Ca3Sn2O7 [I4/mmm]
functional: ML-DFT-r2SCAN
shear-wave speed c$_s$: 4.01 km/s

ZrNiIn [P-62m]
functional: ML-DFT-r2SCAN
shear-wave speed c$_s$: 2.86 km/s

K$_2$Mn$_2$S$_5$ [C2/m]
functional: ML-DFT-r2SCAN
shear-wave speed c$_s$: 2.22 km/s

Ag$_2$Al$_5$ [R$\bar{3}$m]
functional: ML-DFT-r2SCAN
shear-wave speed c$_s$: 2.66 km/s

B$_3$H$_{12}$RbSr [Pna2$_1$]
functional: ML-DFT-r2SCAN
shear-wave speed c$_s$: 2.04 km/s

C$_9$H$_8$MgN$_2$O$_6$ [Cc]
functional: ML-DFT-r2SCAN
shear-wave speed c$_s$: 2.39 km/s

O$_5$Ra$_2$Te [C2/c]
functional: ML-DFT-r2SCAN
shear-wave speed c$_s$: 2.03 km/s

Mg$_8$Rh$_{16}$Zr$_5$ [I4mm]
functional: ML-DFT-r2SCAN
shear-wave speed c$_s$: 2.83 km/s

Ge$_2$In$_5$Y$_4$ [P2/m]
functional: ML-DFT-r2SCAN
shear-wave speed c$_s$: 2.36 km/s

PrPt4B [P6/mmm]
functional: ML-DFT-r2SCAN
shear-wave speed c$_s$: 2.15 km/s

La3Rh2Ge4 [C2/m]
functional: ML-DFT-r2SCAN
shear-wave speed c$_s$: 2.28 km/s

Hg$_2$MgSTe$_2$ [Cmc2$_1$]
functional: ML-r²SCAN+rVV10
shear-wave speed c$_s$: 1.47 km/s